- rhombohedral Li₃AgP₄Se₈ [R3m, no. 160]: ML-r2SCAN meta-GGA ε_∞ 9
- monoclinic TmLaO₃ [C2, no. 5]: ML-r2SCAN meta-GGA r2SCAN electronic dielectric constant 4.0
- tetragonal ordered Mg₀.₅Hg₀.₅SnP₂ [I-4, no. 82]: ML-r2SCAN meta-GGA r2SCAN electronic dielectric constant 11
- Sn2SBr2 [C2/m]: ML-HSEsol ε_∞ 7.0
- orthorhombic Ag₂Cd₂Zn₂GeS₇ [Imm2, no. 44]: ML-r2SCAN meta-GGA r2SCAN electronic dielectric constant 6.2
- Sc2Ga4O9 [P-3c1]: ML-HSE06, on the structure from r2SCANh ε_∞ (HSE06) 4.0
- monoclinic BeGa₃Bi₅O₁₃ [P2/m, no. 10]: ML-r2SCAN meta-GGA r2SCAN electronic dielectric constant 5.4
- tetragonal disilicon carbide (Si₂C) [P4₃2₁2, no. 96]: ML-r2SCANh ε_∞ 11
- orthorhombic cobalt orthovanadate (Co₃V₂O₈) [Cmc2₁, no. 36]: ML-HSE06, on the structure from r2SCAN+U ε_∞ 4.7
- tetragonal CaTiN₂ [I4₁/a, no. 88]: ML-r2SCAN meta-GGA r2SCAN electronic dielectric constant 6.8
- orthorhombic MgGaAlS₄ [Imma, no. 74]: ML-r2SCAN meta-GGA r2SCAN electronic dielectric constant 5.9
- orthorhombic calcium chromate (CaCrO₄) [Cmcm, no. 63]: ML-PBEsol+U ε_∞ 3.4
- orthorhombic strontium orthoplumbate (Sr₂PbO₄) [Pbam, no. 55]: ML-r2SCAN meta-GGA r2SCAN electronic dielectric constant 4.2
- KNbGe2O7 [P4bm]: ML-r2SCAN meta-GGA ε_∞ 3.3
- orthorhombic BaAgPO₄ [Pnma, no. 62]: ML-r2SCAN+U ε_∞ 3.2
- tetragonal niobium tetrachloride (NbCl₄) [P4/mmm, no. 123]: ML-HSE06 hybrid DFT ε_∞ 4.0
- triclinic Ca₃V₂O₇ [P1, no. 1]: ML-PBEsol+U ε_∞ 6.6
- tetragonal PtRuTaO₆ [P4₂nm, no. 102]: ML-r2SCAN+U and PBEsol+U ε_∞ 12
- Zn5BeGa2Al10O24 [C2]: ML-r2SCAN meta-GGA r2SCAN electronic dielectric constant 3.3
- monoclinic ordered Na₂GaTa₀.₅Nb₀.₅O₅ [Pm, no. 6]: ML-r2SCAN meta-GGA r2SCAN electronic dielectric constant 3.9
- rhombohedral LiMgF₃ [R-3c, no. 167]: ML-r2SCAN meta-GGA r2SCAN electronic dielectric constant 2.0
- CPO2NF2 [P-1]: ML-r2SCAN meta-GGA r2SCAN electronic dielectric constant 2.2
- triclinic Ho₈CdGa₂Sb₂S₁₉ [P-1, no. 2]: ML-r2SCAN meta-GGA ε_∞ 6.8
- rhombohedral K₃NaMnCl₆ [R-3c, no. 167]: ML-HSE06 hybrid DFT ε_∞ 2.6
- orthorhombic Ba₃Zr₂O₇ [Cmmm, no. 65]: ML-HSE06 hybrid DFT ε_∞ 4.1
- rhombohedral chromium trichloride (CrCl₃) [R-3c, no. 167]: ML-HSE06 hybrid DFT ε_∞ 3.9
- monoclinic ordered SrTe₀.₇₅Se₀.₂₅ [P2/c, no. 13]: ML-HSE06 hybrid DFT ε_∞ 5.2
- monoclinic Cs₃Sc₂S₃O₈F₅ [P2₁/m, no. 11]: ML-r2SCAN+rVV10 and HSE06 ε_∞ 2.5
- hexagonal Sr₅P₃F [P6₃/mcm, no. 193]: ML-HSE06 hybrid DFT ε_∞ 6.9
- cubic thulia: ML-r2SCAN meta-GGA ε_∞ 3.8
- BaMg2Hf2O7 [I4/mmm]: ML-HSE06 hybrid DFT ε_∞ 3.8